Crystal  Symmetry  Case  Theory  Remark  Result
Ni4As7Ir2Se6  P3m1  -  ML-DFT-LDA  -  bulk modulus B 123 GPa
intermetallic Ca<sub>3</sub>Sn<sub>3</sub>Pd<sub>2</sub>Rh  No. 8  -  ML-r2SCAN meta-GGA  -  shear modulus G 33.2 GPa
In0.125Al0.75Ga0.125N/Al0.3125Ga0.6875N on GaN(10−10)  -  -  ML-HSE06+SOC  this method failed a lab check  valence-band edge of In<sub>0.125</sub>Al<sub>0.75</sub>Ga<sub>0.125</sub>N above that of Al<sub>0.3125</sub>Ga<sub>0.6875</sub>N -0.19 eV
In5 Pb1 Sb3 Te1  No. 1  -  ML-r2SCAN+rVV10  -  bulk modulus B 41.3 GPa
indium telluride (In<sub>2</sub>Te<sub>3</sub>)  No. 14  (001) facet  ML-r2SCAN meta-GGA  -  γ<sub>surf</sub> 0.10 J/m^2
Bi  No. 166  single aluminum impurity atom  ML-r2SCAN+rVV10  -  enthalpy of solution from the pure element 0.83 eV
Hf3Mg4Si4  P31m  -  ML-r2SCAN meta-GGA  -  bulk modulus B 90 GPa
silver magnesium tin selenide (Ag<sub>2</sub>MgSnSe<sub>4</sub>)  No. 7  -  ML-r2SCAN meta-GGA  -  high-frequency dielectric constant ε<sub>∞</sub> 7.05